These calculated values have been blurred a little, so none is exact

Task: estimate the approximate HSE06 result for Al at a Hf site paired with a Zr atom occupying a Hf site in polar orthorhombic HfO2 (remark: the host may rearrange around Al_Hf–Zr_Hf(+2); the host may rearrange around Al_Hf(+1)).
Answer: binding energy of the pair in charge state +2 0.33 eV

Q: What does approximate HSE06 give for Al substituting for Ti next to a Nb_Ti substitution in rutile TiO2 (remark: sensitive to the host's soft mode)?
A: The fixed-charge binding energy for Al_Ti(0) + Nb_Ti(+1) → Al_Ti–Nb_Ti(+1) is -0.03 eV.

Q: What does approximate HSE06 give for Pt on interstitial sites in the +2 charge state in Ga2O3 (β-phase)?
A: The hopping barrier for long-range diffusion (along [0 1 0]) is 1.54 eV.

Q: What does approximate HSE06 give for the Al_Si-H_i complex in 4H-SiC in P63mc?
A: The energy released by the reaction Al_Si(-1) + H_i(+1) → Al_Si–H_i(0) is 0.76 eV.

Q: What does approximate HSE06 give for Ga at a Hf site next to a N_O substitution in Hf0.5Zr0.5O2 in hafnia's polar orthorhombic form, with Hf and Zr in alternate (001) planes?
A: The transition level below conduction band (+3/+2) is 3.81 eV.

Task: estimate the approximate HSE06 result for a complex of an Al_Si substitution and a V_O vacancy in zircon, ZrSiO4.
Answer: transition level below conduction band (0/-1) 2.26 eV

Task: estimate the approximate HSE06 result for the first-neighbour pair formed by B substituting for Si and the B_Si substitutional defect in α-quartz SiO2 (remark: the host may rearrange around B_Si–B_Si(0)).
Answer: binding energy, neutral complex from neutral partners 2.15 eV